{"formula": "PdVCoPt", "sg": "Pmmm", "xc": "ML-r²SCAN", "remark": "probably metallic, and in good metals electrons carry most of the heat", "minimum lattice thermal conductivity [W/m·K]": 1.06}
{"formula": "La₄NiAs₄Pd", "sg": "P6₃/mmc", "xc": "ML-r²SCAN", "real part of the dielectric function at 633 nm": 7.5}
{"formula": "WNi₂Pd₆", "sg": "Pc", "xc": "ML-r²SCAN", "ε2 at 633 nm": 32.1}
{"formula": "Mg₅Pd₄Zn₄", "sg": "F222", "xc": "ML-r²SCAN", "mean interband ε″ (800–2500 nm)": 50.4}
{"formula": "CrInCoSi", "sg": "F-43m", "xc": "ML-r²SCAN", "visible light transmittance of a 10 nm film [%]": 24.5}
{"formula": "YbCrI", "sg": "P-3m1", "xc": "ML-r2SCAN+rVV10", "estimated SOC-corrected band gap [eV]": 0.01}
{"formula": "Rb3BO3", "sg": "P63/m", "case": "neutral O vacancy", "xc": "ML-r2SCAN+rVV10", "total magnetic moment difference (cell with one vacancy minus perfect cell) [Bohr magnetons]": 0.003}
{"formula": "Sr₉Yb₂PRhF₂₁", "sg": "Cm", "xc": "ML-r²SCAN", "CIE 1976 lightness": 37.9}
{"formula": "Sr₂DyBiO₆", "sg": "Fm-3m", "xc": "ML-HSE06", "birefringence δ": 0.004}
{"formula": "Ta₃V₈In", "sg": "C2/m", "xc": "ML-r²SCAN", "optical reflectivity R at 550 nm [%]": 57.3}
{"formula": "BaMg₅Ir₂", "sg": "Immm", "xc": "ML-r²SCAN", "transverse speed of sound [km s⁻¹]": 2.17}
{"formula": "Mg₂FeBi₃Pb₆", "sg": "P-3m1", "xc": "ML-r2SCAN+rVV10", "real part of the dielectric function at 633 nm": -11.7}
{"formula": "Ba2InPt3Sb4", "sg": "P3m1", "xc": "ML-r²SCAN", "optical reflectivity R at 633 nm [%]": 45.9}
{"formula": "Lu₂CBr₂", "sg": "R-3m", "case": "for T = 300 K", "xc": "ML-r2SCAN+rVV10", "50% quantile of the κL-weighted phonon frequency distribution [cm-1]": 55.3}
{"formula": "Cu2AlBiO4", "sg": "P-3m1", "xc": "ML-HSE06", "electronic polarizability [Å³ per formula unit]": 14.2}
{"formula": "Pb₂AcBr₂F₅", "sg": "C2/m", "xc": "ML-r2SCAN shifted to the HSE06 gap", "direct absorption onset at α = 1 μm⁻¹ [eV]": 4.68}
{"formula": "CeMg", "sg": "Cmcm", "xc": "ML-r²SCAN", "DOS at the Fermi level [per eV per atom]": 1.14}
{"formula": "KC3O5Cl4H", "sg": "P-1", "xc": "ML-r²SCAN", "second-order elastic constant C13 [GPa]": 7}
{"formula": "Mg₃Hg₃O₄(BO₃)₂", "sg": "Cmce", "xc": "ML-r2SCAN+U shifted to the HSE06 gap", "estimated absorption edge offset above Eg [eV]": 0.307}
{"formula": "ZnBeS₂", "sg": "P3m1", "xc": "ML-r²SCAN", "AU": 0.252}
{"formula": "LaSbAl", "sg": "Fm-3m", "xc": "ML-r²SCAN", "transverse speed of sound [km s⁻¹]": 1.95}
{"formula": "Ta4Co5As5", "sg": "I-4", "xc": "ML-r²SCAN", "hole-polaron mass m_pol [m0]": 3.31}
{"formula": "CeBe₂V₃Co₆Ge₅", "sg": "Cm", "xc": "ML-r²SCAN", "transverse speed of sound [km s⁻¹]": 3.61}
{"formula": "Na2Ba3Pd", "sg": "Cmmm", "xc": "ML-r²SCAN", "longitudinal wave speed cL [km s⁻¹]": 2.34}